Surrogate-model predictions

* baddeleyite-type HfO2, (B_Hf + Be_Hf) complex: surrogate HSE06 (remark: shallow levels aren't counted) transition level above valence band (+1/0) 0.72 eV
* theta-Al2O3 (C2/m), C on Al's site next to a vacancy of Al: estimated HSE06 (remark: shallow levels aren't counted) transition level above valence band (0/-1) 1.38 eV
* 4H-SiC, (Sc_C + Se_Si) complex: ML-predicted HSE06 binding energy (positive if they attract) (Sc_C(-1) + Se_Si(+2) → Sc_C–Se_Si(+1)) 2.39 eV
* A-La2O3, (Zn_La + Mn_i) complex: ML-estimated HSE06 binding energy (positive if they attract) (between neutral defects) 3.76 eV
* tetragonal GeO2, (Ga_Ge + Li_Ge) complex: ML-HSE06 (remark: shallow levels aren't counted) transition level above valence band (-2/-3) 1.84 eV
* baddeleyite (ZrO2), (Fe_i + Na_i) complex: surrogate HSE06 (remark: shallow levels aren't counted) transition level below conduction band (0/-1) 0.25 eV
* Si (Fd-3m), Se migration by the interstitial mechanism, diamond-cubic, charge 0: ML-predicted r2SCAN migration barrier 1.35 eV
* wurtzite ZnO (P63mc), Zn on O's site next to interstitial Li: surrogate HSE06 binding energy (positive if they attract) (Fermi level at mid-gap) -0.65 eV
* Ga1 N1, (Li_Ga + Y_Ga) complex: surrogate HSE06 binding energy (positive if they attract) (Li_Ga(0) + Y_Ga(0) → Li_Ga–Y_Ga(0)) 0.35 eV
* wurtzite AlN (P63mc), C on Al's site next to interstitial Li: surrogate HSE06 (remark: shallow levels aren't counted) transition level above valence band (-2/-4) 5.29 eV